Machine-learning estimates, not calculations

Task: estimate the surrogate r²SCAN+rVV10 result for P-3m1 Sb2Te(0001) on P63/mmc Tm(0001).
Answer: work of separation 2.3 J/m²

Q: What does surrogate r²SCAN+rVV10 give for a cubic Ca(111)/rhombohedral Ni3C(01-12) junction?
A: The work of separation is 2.9 J/m².

Q: What does surrogate r²SCAN+rVV10 give for a hexagonal V2AlC(0001)/skutterudite CoSb3(110) junction (remark: this method failed a lab check: work of separation)?
A: The work of separation is 3.3 J/m².

Task: estimate the surrogate r²SCAN+rVV10 result for the Pt(001)/ReB2(10−10) interface (remark: this method has passed no lab check, and failed one on pairs that react).
Answer: work of separation 5.3 J/m²

Task: estimate the surrogate r²SCAN+rVV10 result for a fcc Cu(111)/hexagonal SrCuAs(0001) junction (remark: this method failed a lab check: work of separation).
Answer: work of separation 1.2 J/m²

Q: What does surrogate r²SCAN+rVV10 give for a rhombohedral Zr3O(0001)/cubic Pd3Sn(111) junction?
A: The work of separation is 4 J/m².

Task: estimate the surrogate r²SCAN+rVV10 result for a hexagonal TaB2(10-12)/cubic HfN(100) junction.
Answer: work of separation 4 J/m²

Task: estimate the surrogate r²SCAN+rVV10 result for an orthorhombic ScGe(010)/α-SrTa2O6(101) junction (remark: this method failed a lab check: work of separation).
Answer: work of separation 0.9 J/m²

Task: estimate the surrogate r²SCAN+rVV10 result for a tetragonal TaP(101)/orthorhombic Ta5B6(010) junction.
Answer: work of separation 4.3 J/m²

Task: estimate the surrogate r²SCAN+rVV10 result for a hexagonal C(0001)/P-Ti3AlC(100) junction.
Answer: work of separation 0.9 J/m²

Q: What does surrogate r²SCAN+rVV10 give for I4/mcm Co2B(110) on Pnma PtSi(101)?
A: The work of separation is 4 J/m².

Q: What does surrogate r²SCAN+rVV10 give for a cubic Mo3Ge(110)/orthorhombic BaZnF4(010) junction (remark: this method failed a lab check: work of separation)?
A: The work of separation is 1.1 J/m².

Q: What does surrogate r²SCAN+rVV10 give for the CoAl(110)/Zr-ended Zr2SnC(0001) interface (remark: this method has passed no lab check, and failed one on pairs that react)?
A: The work of separation is 4.2 J/m².

Task: estimate the surrogate r²SCAN+rVV10 result for R-3m PdCoO2(01-12) on Pm-3m TlBr(110) (remark: this method failed a lab check: work of separation).
Answer: work of separation 0.7 J/m²

Task: estimate the surrogate r²SCAN+rVV10 result for a cubic LaZn(110)/tetragonal ThOTe(001) junction (remark: this method failed a lab check: work of separation).
Answer: work of separation 1 J/m²

Q: What does surrogate r²SCAN+rVV10 give for Fm-3m Pt(111) on P6/mmm MgB2(10-11)?
A: The work of separation is 3.9 J/m².

Task: estimate the surrogate r²SCAN+rVV10 result for a trigonal Mg3Sb2(0001)/tetragonal GeO2(101) junction.
Answer: work of separation 1.9 J/m²

Task: estimate the surrogate r²SCAN+rVV10 result for a cubic Mo3Ga(111)/rhombohedral RbLuO2(0001) junction (remark: this method failed a lab check: work of separation).
Answer: work of separation 0.5 J/m²

Task: estimate the surrogate r²SCAN+rVV10 result for an antifluorite Rh2P(111)/monoclinic CuAl(10-1) junction.
Answer: work of separation 3.1 J/m²

Task: estimate the surrogate r²SCAN+rVV10 result for an inverse perovskite Ti3AlN(110)/monoclinic Bi2In4S9(001) junction (remark: this method failed a lab check: work of separation).
Answer: work of separation 3.4 J/m²

Task: estimate the surrogate r²SCAN+rVV10 result for the Ta(110)/YSi(010) interface (remark: this method has passed no lab check, and failed one on pairs that react).
Answer: work of separation 2.5 J/m²

Task: estimate the surrogate r²SCAN+rVV10 result for Pbcn Mo2C(010) on I-42d CuInSe2(101) (remark: this method failed a lab check: work of separation).
Answer: work of separation 2.4 J/m²

Q: What does surrogate r²SCAN+rVV10 give for an orthorhombic FeAl3Si2(001)/C49 ZrSi2(010) junction?
A: The work of separation is 3.1 J/m².

Task: estimate the surrogate r²SCAN+rVV10 result for a rhombohedral LiPb(10-11)/chalcopyrite CaGeN2(001) junction (remark: this method failed a lab check: work of separation).
Answer: work of separation 1.5 J/m²

Task: estimate the surrogate r²SCAN+rVV10 result for a hexagonal TaSi2(10-10)/cubic Ag2O(110) junction (remark: this method failed a lab check: work of separation).
Answer: work of separation 3.4 J/m²

Task: estimate the surrogate r²SCAN+rVV10 result for a CsCl-type TiTc(100)/tetragonal CuInS2(110) junction (remark: this method failed a lab check: work of separation).
Answer: work of separation 2.7 J/m²

Task: estimate the surrogate r²SCAN+rVV10 result for a hexagonal Cr2AlC(0001)/tetragonal FeNi(101) junction.
Answer: work of separation 5.3 J/m²

Q: What does surrogate r²SCAN+rVV10 give for a face-centered cubic Al(110)/rhombohedral TlBiS2(10-14) junction (remark: this method failed a lab check: work of separation)?
A: The work of separation is 1 J/m².

Q: What does surrogate r²SCAN+rVV10 give for the TiN(001)/HfGeO4(112) interface (remark: this method failed a lab check: a work of adhesion's change between two substrates)?
A: The work of separation is 2.3 J/m².

Q: What does surrogate r²SCAN+rVV10 give for a cubic Fe4N(111)/tetragonal MnPd(110) junction?
A: The work of separation is 3.6 J/m².

Task: estimate the surrogate r²SCAN+rVV10 result for a rhombohedral As(0001)/zinc-blende BN(110) junction (remark: this method failed a lab check: work of separation).
Answer: work of separation 0.3 J/m²

Q: What does surrogate r²SCAN+rVV10 give for a tetragonal MoO2(001)/orthorhombic CuSe2(010) junction?
A: The work of separation is 1 J/m².